Machine-learning estimates, not calculations

| formula | space group | case | method | result |
|---|---|---|---|---|
| bulk 2H-MoS2 | - | Si_Mo-Ti_Mo complex | ML-predicted HSE06 | binding energy associated with Si_Mo(0) + Ti_Mo(0) → Si_Mo–Ti_Mo(0) 0.22 eV |
| 3C-SiC | - | extra Mn atom between lattice sites and one Zn atom in place of a host Si atom side by side | surrogate HSE06 | energy gain upon Zn_Si(-1) + Mn_i(+1) → Zn_Si–Mn_i(0) 2.76 eV |
| α-Al2O3 | - | complex of potassium on the aluminum site and silicon on the oxygen site | ML-estimated HSE06 | pair binding energy for a Fermi level at the conduction band's bottom -0.63 eV |
| wurtzite GaN | - | S_N-Ti_Ga pair | ML-estimated HSE06 | binding energy for all-neutral constituents 0.29 eV |
| α-quartz SiO2 | P3221 | phosphorus substituting for oxygen paired with a nitrogen atom at an interstitial site | surrogate HSE06 | neutral-state association energy 3.08 eV |
| MgO | Fm-3m | Cl-on-O substitution as a nearest neighbour of the Mn interstitial | estimated HSE06 | binding energy (positive if they attract) (Cl_O(+1) + Mn_i(0) → Cl_O–Mn_i(+1)) 0.11 eV |
| SiGe, ordered as zinc blende (the real alloy is random) | - | H interstitial directly beside the C_i defect | ML-predicted HSE06 | stabilization energy of the pair in C_i(0) + H_i(+1) → C_i–H_i(+1) 1.49 eV |
| zinc-blende InP | - | Mn atom at an interstitial site beside As replacing an In atom | surrogate HSE06 | binding energy (positive if they attract) (Fermi level at the conduction band's bottom) 0.74 eV |
| HfZrO4 | Pc | first-neighbour pair formed by the Si-on-Zr substitution and one Ca atom in place of a host Zr atom, an ordered alloy | estimated HSE06 | binding energy with the Fermi level at mid-gap 0.52 eV |
| monoclinic HfO2 | - | nearest-neighbor pair of an iron atom at an interstitial site and magnesium on the hafnium site | ML-estimated HSE06 | binding energy for E_F pinned at mid-gap 1.41 eV |
| 2H-AlN | - | complex of Sn at an Al site and a H_i interstitial | ML-HSE06 | pair binding energy for a Fermi level at mid-gap 0.21 eV |
| InGaZnO4 | P2/m | Hf_Zn substitution next to Sn in place of one In atom, an ordered alloy | surrogate HSE06 | binding energy (positive if they attract) (between neutral defects) -0.5 eV |
| zircon (ZrSiO4) | - | first-neighbour pair formed by O at an interstitial site and an empty Si lattice site | surrogate HSE06 | binding energy, neutral complex from neutral partners 2.22 eV |
| HfSiO4 | I41/amd | aluminum atom occupying a hafnium site paired with a missing hafnium atom | surrogate HSE06 | complex binding energy for total charge -5 -0.95 eV |
| tetragonal SrTiO3 | - | one Al atom in place of a host Ti atom paired with Mg occupying one Ti site at nearest-neighbour distance | ML-HSE06 | binding energy (positive if they attract) (between neutral defects) 0.54 eV |
| C | Fd-3m | Y occupying one C site in the first coordination shell of S substituting for C | estimated HSE06 | association energy for S_C(+2) + Y_C(-1) → S_C–Y_C(+1) 3.88 eV |
| bixbyite In2O3 | - | F_O-Li_In complex | ML-predicted HSE06 | fixed-charge binding energy for F_O(+1) + Li_In(-1) → F_O–Li_In(0) 1.03 eV |
| beta-Ga2O3 | - | nearest-neighbor pair of a Ni_i interstitial and Na on the Ga site | estimated HSE06 | binding energy (attraction positive) for Na_Ga(-2) + Ni_i(+1) → Na_Ga–Ni_i(-1) 1.32 eV |
| rutile TiO2 | - | Sb replacing a Ti atom next to a vacant Ti site | surrogate HSE06 | association energy for Sb_Ti(+1) + v_Ti(-4) → Sb_Ti–v_Ti(-3) 0.3 eV |
| cubic gallium arsenide | - | complex formed by a Se substitutional on As and interstitial vanadium | ML-HSE06 hybrid DFT | Eb for Se_As⁺ + vanadiumᵢ⁺ → (Se_As-vanadiumᵢ)²⁺ (positive if bound) -0.21 eV |
| diamond cubic Si | Fd-3m | single Sb atom replacing Si immediately neighbouring an extra Co atom between lattice sites | ML-predicted HSE06 | equilibrium binding energy at the valence band's top -0.46 eV |
| wurtzite ZnO | - | one F atom in place of a host O atom as a nearest neighbour of the Hf-on-Zn substitution | ML-HSE06 | Fermi-level-dependent binding energy at the conduction band's bottom -0.76 eV |
| monoclinic ZrO2 | P21/c | Cu on the Zr site paired with Nb at a Zr site | ML-HSE06 | binding energy of the neutral pair 3.25 eV |
| germanium | - | complex formed by vanadium at a substitutional site and a lithium interstitial | ML-HSE06 | Eb for (vanadium_Ge–Li_i) (q = 0) from vanadium_Ge (q = -1) + Li_i (q = +1) (energy released on pairing) 0.59 eV |